{"compound": "crystalline VN–amorphous Al2O3 interface", "method": "ML-r2SCAN", "remark": "a learned potential made the glass; this method failed a lab check", "effective metal work function [eV]": 3.96}
{"compound": "Na3SnSb3", "space_group": "Cm", "method": "ML-r2SCAN+rVV10", "G-modulus [GPa]": 11.2}
{"compound": "CaMoO4", "space_group": "I41/a, no. 88", "method": "ML-r2SCAN+rVV10", "ΔE_f [eV/atom]": -2.79}
{"compound": "Rb3BrCl2", "space_group": "P-3m1, no. 164", "method": "ML-r2SCAN+rVV10", "CBM effective mass [m_e]": 0.42}
{"compound": "CsScSnCl6", "space_group": "P312, no. 149", "method": "ML-r2SCAN+rVV10", "CBM effective mass [m_e]": 16.5}
{"compound": "a-Hf-Al-La-O (cation ratio Hf:Al:La = 55:24:21)", "method": "ML-r2SCAN+rVV10", "remark": "a learned potential made the glass", "elastic modulus [GPa]": 126}
{"compound": "Tb7Cu3Te12", "space_group": "P31m", "method": "ML-PBEsol", "remark": "4f levels left out", "estimated band gap E_g [eV]": 0.37}
{"compound": "Cr2Ga2C (10-12) surface", "space_group": "P63/mmc, no. 194", "method": "ML-r2SCAN", "surface energy [J/m2]": 1.68}
{"compound": "Sm2Mo3O12", "space_group": "C2/c, no. 15", "system": "point defect V_Mo^{0}, in the molybdenum-rich limit", "method": "ML-r2SCAN", "E_form [eV]": 11.50}
{"compound": "Ni6Zn2N", "space_group": "P4/mmm, no. 123", "method": "ML-r2SCAN", "estimated band gap E_g [eV]": 0.00}
{"compound": "orthorhombic Pd7Se4(010)/hexagonal YCuO2(10-10) stack", "method": "ML-r2SCAN+rVV10", "remark": "this method failed a lab check", "work of separation [J/m2]": 1.10}
{"compound": "CuBe2GaTe4 (0 0 1) surface", "space_group": "I-42m, no. 121", "system": "from the bulk band edges", "method": "ML-HSE06", "ionization potential [eV]": 5.01}